These calculated values have been blurred a little, so none is exact

{"formula": "InGaAs2", "sg": "P-4m2", "case": "Ru migration by the interstitial mechanism, ordered zinc-blende, charge +2", "xc": "approximate r²SCAN", "remark": "At the highest saddle the closed shell isn't the lowest electronic state; If the spin changes on the way, to 2 unpaired electrons, the barrier in r2SCAN could be as low as 0.74 eV; If the spin changes on the way, to 2 unpaired electrons, the barrier in HSE06 could be as low as 0.81 eV", "(0 0 1) in-plane migration barrier [eV]": 0.82}